Properties predicted by machine learning (not first-principles results)

SrCrSn2F8 (P-1); ML-r²SCAN+U+rVV10 shifted to the HSE06 gap; direct contribution to the absorption coefficient at 589 nm 0.0 per μm
USr₂K₂S₆ (C2/m); ML-r²SCAN+rVV10 shifted to the HSE06 gap; direct contribution to the absorption coefficient at 589 nm 0.0 per μm
Na4Li2Y6Sb6O21 (C2); ML-r²SCAN shifted to the HSE06 gap; direct contribution to the absorption coefficient at 589 nm 0.0 per μm
K₂MgSi₆₄NiSn (P2₁/m); ML-r²SCAN shifted to the HSE06 gap; direct contribution to the absorption coefficient at 589 nm 4.7 per μm
ZnBa₃Si₂O₈ (P6̄); ML-r²SCAN shifted to the HSE06 gap; direct contribution to the absorption coefficient at 589 nm 0.0 per μm
NiCa₂SbO₆ (C2/m); ML-r²SCAN+U shifted to the HSE06 gap; direct contribution to the absorption coefficient at 589 nm 6.6 per μm
CsAlP2Se3O4 (C2); ML-r²SCAN+rVV10 shifted to the HSE06 gap; direct contribution to the absorption coefficient at 589 nm 0.0 per μm
Ga₆SbIO₁₄F₂ (C2/m); ML-r²SCAN shifted to the HSE06 gap; direct contribution to the absorption coefficient at 589 nm 0.0 per μm
gallium vanadate (GaVO₄) (C222₁); ML-r²SCAN shifted to the HSE06 gap; direct contribution to the absorption coefficient at 589 nm 0.0 per μm
OsCs₂Br₅F (Pmc2₁); ML-r²SCAN+rVV10 shifted to the HSE06 gap; direct contribution to the absorption coefficient at 589 nm 0.2 per μm
NaLi2SbO4 (Pmn21); ML-r²SCAN shifted to the HSE06 gap; direct contribution to the absorption coefficient at 589 nm 0.0 per μm
BaAgScTe3 (P21/m); ML-r²SCAN+rVV10 shifted to the HSE06 gap; direct contribution to the absorption coefficient at 589 nm 4.6 per μm
MgBeH4 (Pnma); ML-r²SCAN shifted to the HSE06 gap; direct contribution to the absorption coefficient at 589 nm 0.0 per μm
Se7H4OCl2 (P21); ML-r²SCAN+rVV10 shifted to the HSE06 gap; direct contribution to the absorption coefficient at 589 nm 0.0 per μm
K16Ni3P6S26 (P3m1); ML-r²SCAN+rVV10 shifted to the HSE06 gap; direct contribution to the absorption coefficient at 589 nm 0.0 per μm
ULuFr₂Se₄ (P2/m); ML-r²SCAN+rVV10 shifted to the HSE06 gap; direct contribution to the absorption coefficient at 589 nm 7.5 per μm
SrPbF₆ (P1̄); ML-r²SCAN shifted to the HSE06 gap; direct contribution to the absorption coefficient at 589 nm 0.0 per μm
Ge₂Cl₅Br (Amm2); ML-r²SCAN+U+rVV10 shifted to the HSE06 gap; direct contribution to the absorption coefficient at 589 nm 0.0 per μm
GdNaAs₄O₁₂ (P2₁/c); ML-r²SCAN shifted to the HSE06 gap; direct contribution to the absorption coefficient at 589 nm 0.0 per μm
C₁₀H₆N₂S₃ (P2₁); ML-r²SCAN+rVV10 shifted to the HSE06 gap; direct contribution to the absorption coefficient at 589 nm 0.0 per μm
Au2HfS3 (C2/m); ML-r²SCAN+rVV10 shifted to the HSE06 gap; direct contribution to the absorption coefficient at 589 nm 3.1 per μm
PoH₅C₅S (Pmna); ML-r²SCAN+rVV10 shifted to the HSE06 gap; direct contribution to the absorption coefficient at 589 nm 0.0 per μm
LiNaRb₂Te₂ (Ibam); ML-r²SCAN+rVV10 shifted to the HSE06 gap; direct contribution to the absorption coefficient at 589 nm 0.0 per μm
Cu₂Y₂Ca₂SO₁₀ (Pc); ML-r²SCAN shifted to the HSE06 gap; direct contribution to the absorption coefficient at 589 nm 0.0 per μm
Sr3Ca3Mo2N8 (R3m); ML-r²SCAN shifted to the HSE06 gap; direct contribution to the absorption coefficient at 589 nm 0.0 per μm
C₈H₁₈Cu₂I₂N₂ (P2₁/c); ML-r²SCAN+rVV10 shifted to the HSE06 gap; direct contribution to the absorption coefficient at 589 nm 0.0 per μm
AmBiBa₂O₆ (P2₁/c); ML-r²SCAN shifted to the HSE06 gap; direct contribution to the absorption coefficient at 589 nm 3.4 per μm
C14H10CdO6Zn (Cccm); ML-r²SCAN+rVV10 shifted to the HSE06 gap; direct contribution to the absorption coefficient at 589 nm 0.0 per μm
K3EuSi2O7 (P63/mmc); ML-r²SCAN+U shifted to the HSE06 gap; direct contribution to the absorption coefficient at 589 nm 0.0 per μm
BiNiY (F4̄3m); ML-r²SCAN shifted to the HSE06 gap+SOC; direct contribution to the absorption coefficient at 589 nm 46.4 per μm
RbScSe₂O₆ (Pnma); ML-r²SCAN shifted to the HSE06 gap; direct contribution to the absorption coefficient at 589 nm 0.0 per μm
ZnCaSe₂ (Cmcm); ML-r²SCAN+rVV10 shifted to the HSE06 gap; direct contribution to the absorption coefficient at 589 nm 0.0 per μm